Every entry in this file is a machine-learned estimate of what the listed functional would return, not a calculated or measured result. Some random noise has been added.

Checked the ML-DFT-HSE06 binding energy (positive if they attract) (between neutral defects) for the vacancy–Cr complex (V_Ge–Cr_i) in zinc-blende Si0.5Ge0.5 (an ordered alloy) and got 2.7 eV.
What does ML-DFT-HSE06 give for the binding energy (positive if they attract) (between neutral defects) of a complex of a hafnium substitutional on aluminum and tantalum at an interstitial site in aluminum arsenide (AlAs)? 1.1 eV.
We consider the Cr_i–H_i center in diamond-cubic Ge, for which the ML-DFT-HSE06 binding energy of the complex for neutral pair from neutral constituents (> 0 is attractive) is 1.8 eV.
Question: For Ru(0001) on Zr-terminated CaZrO3(010) (orthorhombic perovskite structure) with carbon at a coverage of 2/3 ML between them (remark: not checked against measurements), what is the work of separation (relaxed separated slabs minus the joined interface, per unit area, with the impurity on its preferred side) in ML-DFT-r2SCAN? Answer: 1.3 J m⁻².
Checked the ML-DFT-HSE06 binding energy Eb for neutral pair from neutral constituents (isolated defects minus complex) for substitutional Ca on the Ge site paired with substitutional Ca on the Ge site (Ca(Ge)–Ca(Ge)) in zincblende SiGe (an ordered alloy) and got 1.7 eV.
Checked the ML-DFT-r2SCAN interface segregation energy (referenced to the dopant inside the semiconductor, negative if the best interface site attracts it) for tin at a site normally held by Si at the boundary between Si(111) and a film of TiC (remark: an idealized interface) and got -0.7 eV.
For single-layer MoTe2 containing one fluorine atom in place of a host Mo atom and the chlorine adatom as nearest neighbours, the binding energy (cost of moving the two defects far apart, all species neutral) at the ML-DFT-HSE06 level of theory is about 1.5 eV.
The relaxed interfacial work of separation obtained with ML-r2SCAN+rVV10 for YF3(010) (β-YF3 structure) coated with Mo(110), with fluorine at a dose of 6.0e14 cm^-2 at the boundary (remark: this method failed a lab check: a work of adhesion's change between two substrates) is 1.06 J m⁻².
Estimated binding energy Eb (neutral defects, > 0 is attractive) for the Cl_{i}-Mn_{i} complex in ZnTe (zinc telluride) (ML-DFT-HSE06): about 1.92 eV.
ML-DFT-r2SCAN puts the work of separation (relaxed separated slabs minus the joined interface, per unit area, with the impurity on its preferred side) for Cu(001) on TaN(110) (rock salt structure) with boron at 4.9 atoms per nm² trapped beneath the film (remark: not checked against measurements) at 3.41 J m⁻².
If you need the binding energy Eb (neutral pair from neutral constituents, positive = bound) for a vacancy of Ga next to Te on O's site in β-Ga2O3 (C2/m), ML-DFT-HSE06 gives 6.33 eV.
